These calculated values have been blurred a little, so none is exact.

Based on approximate HSE, the trap level E_t − E_v (2+/0) for the S(O)–Va(O) complex in alpha-quartz silica (remark: S_O–v_O(+2) has rearranged away from the named sites; S_O–v_O(+2) may not be converged) is estimated at 2.7 eV.
With approximate HSE, the trap level E_t − E_v (2+/0) for As on Ge's site next to As on Ge's site in rutile GeO2 (P42/mnm) is 2.99 eV.
Using approximate r²SCAN, we find that the trap level E_t − E_v (0/2−) for interstitial H next to interstitial H in rhombohedral LaAlO3 (R-3c) (remark: at or just beyond a band edge in HSE06) is 4.41 eV.
The approximate r²SCAN number for the trap level E_t − E_v (0/2−) of the F(i)–F(i) complex in 4H-silicon carbide (P63mc, #186) is about 1.8 eV.
Evaluating the trap level E_t − E_v (+/0) for F on O's site next to Zr on Al's site in α-Al2O3 (R-3c) with approximate PBE0 gives 6.98 eV.
Within the approximate PBE0 approximation, the trap level E_t − E_v (0/−) for the Zn(Al) defect in α-alumina takes the value about 1.4 eV.
As for the N(O)–Zr(Si) complex in α-quartz silica (P3221, #154), the trap level E_t − E_v (2+/+) with approximate r²SCAN comes out at 0.19 eV.
The value we adopt for the approximate HSE trap level E_t − E_v (0/−) of the Sc(Hf) defect in ordered Hf0.5Zr0.5O2 (Pc, #7, alloy in an ordered configuration) is 1.1 eV.
Note that the approximate HSE trap level E_t − E_v (0/−) for a vacancy of B next to interstitial H in h-BN (P63/mmc) is 1.4 eV.
What does approximate HSE give for the trap level E_t − E_v (2−/3−) of the Va(Zn)–Va(Zn) complex in sphalerite (zinc sulfide) (remark: v_Zn–v_Zn can rearrange into a lower defect)? about 1.98 eV.
The table lists the approximate PBE0 trap level E_t − E_v (−/2−) for C on Si's site next to O on N's site in β-Si3N4 (P63/m) as about 4.87 eV.
What does approximate r²SCAN give for the trap level E_t − E_v (+/0) of the Al(B)–C(N) complex in h-boron nitride (P63/mmc, #194)? 0.74 eV.
Modelling the Ge(Ga)–O(i) complex in β-gallium oxide (C2/m, #12) with approximate HSE, one finds that the trap level E_t − E_v (+/−) is about 2.2 eV.
In the case of the Mg(Hf)–S(O) complex in monoclinic hafnium oxide (remark: Mg_Hf–S_O(+6) may not be converged; Mg_Hf–S_O(+4) may not be converged), the trap level E_t − E_v (6+/4+) from approximate PBE0 is 1.09 eV.
If you need the trap level E_t − E_v (0/2−) for the Ga(Al)–Ga(Al) complex in sapphire (alumina) (remark: some electrons of Ga_Al–Ga_Al(-2) may be the host's own), approximate r²SCAN gives 7.27 eV.
